Surrogate-model predictions for possibly hypothetical materials (not simulated directly):

ML-r²SCAN run on CaMn4B4 (P42/n, No. 86), (130) surface finished: adsorption energy of O by r2SCAN = -2.15 eV
ML-HSE run on glassy Ga–As–Te–S (28 at.% Ga, 28 at.% As, 38 at.% Te and 6 at.% S) (remark: a learned potential made the glass) finished: predicted gap without tail states = 1.68 eV
ML-r2SCAN+U+rVV10 run on Ba3Ti21V2O46 (Fmm2, No. 42), (110) surface finished: surface energy = 1.09 J/m²
ML-r2SCAN+U run on Ce9Hf2Ni3O22 (Pmma, No. 51) finished: formation energy = -3.40 eV per atom
ML-r2SCAN+rVV10 with HSE06 band edges run on cubic SnTe (110) deposited on α-SrBr2 (001) finished: valence offset (film less substrate) = 2.99 eV
ML-r2SCAN+rVV10 run on Sc4SeS4 (C2/m, No. 12) finished: formation energy = -2.16 eV per atom
ML-r²SCAN run on Y2MgZr2ZnGe5 (Amm2, No. 38), (001) surface finished: surface energy = 0.99 J/m²
ML-HSE06 + spin-orbit coupling run on Hg0.375Zn0.625S0.625Se0.375/Hg0.6875Zn0.125Cd0.1875S on In0.75Al0.25P0.9375Sb0.0625(110) (remark: this method failed a lab check) finished: hole barrier from the first layer into the second = 0.04 eV
ML-r²SCAN run on Sm2CaGa2O7 (P-421m), neutral O vacancy, O-rich finished: formation energy = 4.30 eV
ML-r2SCAN+rVV10 run on GaAlTe5 (I-4), Ga and Te on each other's sites, charge: 0 finished: energy to exchange two nearby atoms = 2.29 eV
ML-HSE run on MnCrI2 (R3m) finished: predicted band gap = 1.56 eV
ML-r2SCAN with HSE06 band edges run on BP (001)/PtBi2 interface (remark: this method failed a lab check) finished: electron barrier = 1.21 eV
ML-r²SCAN run on Ca2MnF6 (P42/mnm), (110) surface finished: ionization energy = 5.53 eV
ML-r2SCAN with hybrid band edges run on Tb0.5Zr0.5O1.07N0.46/GaN interface (remark: a learned potential made the glass; this method failed a lab check; 4f levels left out) finished: electron barrier = 0.94 eV
ML-r²SCAN run on Lu3Ta on amorphous Al2O3 (remark: a learned potential made the glass; this method failed a lab check) finished: effective work function = 3.40 eV
ML-r²SCAN run on Zr2Pt3 (Immm, No. 71), Zr–Pt antisite pair, charge: 0 finished: energy to exchange two nearby atoms = 2.17 eV
ML-r²SCAN run on Na2Be2Al4Ge3O15 (P21/c, No. 14) finished: electronic permittivity by r2SCAN = 2.60
ML-r²SCAN run on MgNiAl3 (P21/m, No. 11) finished: plasma frequency = 5.54 eV
ML-r²SCAN run on Lu16Zr15TiO56 (Cm) finished: shear modulus = 71 GPa
an ML model of the study of adsorption in HSE06 (starting from r2SCAN's structures) run on ZrSi (Pnma, No. 62), (210) surface finished: adsorption energy of CO by HSE06 = -1.11 eV
ML-r2SCAN+rVV10 run on monolayer ZrS3 on Ru(10-11) finished: unrelaxed work of separation = 4.21 J/m²
ML-r²SCAN run on glassy Ge–Si–Te (5 at.% Ge, 12 at.% Si and 83 at.% Te) (remark: a learned potential made the glass) finished: static dielectric constant = 24.1
ML-r2SCAN+U run on RbNp(PO4)2 (C2/m) finished: predicted band gap = 1.48 eV
ML-r²SCAN run on La in Pd at 650 K finished: free energy of segregation to grain boundaries = -0.93 eV
ML-HSE06 + spin-orbit coupling run on AlSb0.4375As0.5625/Ga0.5625In0.4375Sb interface, pseudomorphic on Al0.5625Ga0.4375Sb(001) (remark: this method failed a lab check) finished: hole barrier from the first layer into the second = -0.70 eV
ML-r²SCAN run on Ti5Mo2 (R-3m, No. 166) finished: bulk modulus = 142 GPa
ML-r²SCAN run on Yb2Sn2O7 (Pbca, No. 61) finished: formation energy = -2.63 eV per atom
ML-r²SCAN run on NaCdNdWO6 (F-43m, No. 216), (100) surface (remark: 4f levels left out) finished: ionization energy = 5.48 eV
ML-HSE06 + spin-orbit coupling run on GaAs/In0.5Ga0.5As on AlAs0.25Sb0.75(001) (remark: this method failed a lab check) finished: hole barrier from the first layer into the second = 0.17 eV
ML-r2SCAN+rVV10 run on Mg2HgTe3 (I-4m2, No. 119), (001) surface finished: ionization energy = 5.86 eV
ML-r²SCAN run on ordered YSe0.75S0.25 (R-3m, No. 166), (01-18) surface finished: work function = 2.55 eV
ML-r²SCAN run on Ca solute in Ta at 600 K finished: free energy of segregation to grain boundaries = -1.18 eV